Surrogate-model predictions

Crystal; Functional; Remark; Work of separation W_sep [J m⁻²]
tin(100) (I41/amd)/zinc oxide (0001)A (P63mc) interface; ML-r2SCAN+rVV10; this method failed a lab check: work of separation; 1.75
I4/mmm TiGa3(112) on Cmcm ZrSi2(010); ML-r2SCAN+rVV10; -; 3.25
silver aluminum sulfide (110) (I-42d)/germanium dioxide (110) (P42/mnm) interface; ML-r2SCAN+rVV10; -; 0.68
AuSn4(010) (Ccce)/ThRh3(100) (Pm-3m) interface; ML-r2SCAN+rVV10; -; 3.94
NbIr3(111) (Pm-3m)/platinum diselenide (0001) (P-3m1) interface; ML-r2SCAN+rVV10; -; 1.95
thallium bismuth sulfide (10-14) (R-3m)/RbTbS2(10-14) (R-3m) interface; ML-r2SCAN+rVV10; -; 0.9
CoPt(001) (P4/mmm)/indium(110) (I4/mmm) interface; ML-r2SCAN+rVV10; -; 2.88
Pm-3m Sr3BiN(110) on P2/c Lu2WO6(001); ML-r2SCAN+rVV10; -; 1.68
Sr2ZnN2(001) (I4/mmm)/red lead (100) (Pbam) interface; ML-r2SCAN+rVV10; -; 0.99
ZrNi3(10-10) (P63/mmc)/Mn2Au(110) (I4/mmm) interface; ML-r2SCAN+rVV10; -; 3.53
molybdenum(110) (Im-3m)/calcium tungstate (001) (I41/a) interface; ML-r2SCAN+rVV10; this method failed a lab check: work of separation; 1.54
Nb3Si2(110) (P4/mbm)/Hf3Si2(110) (P4/mbm) interface; ML-r2SCAN+rVV10; -; 5.5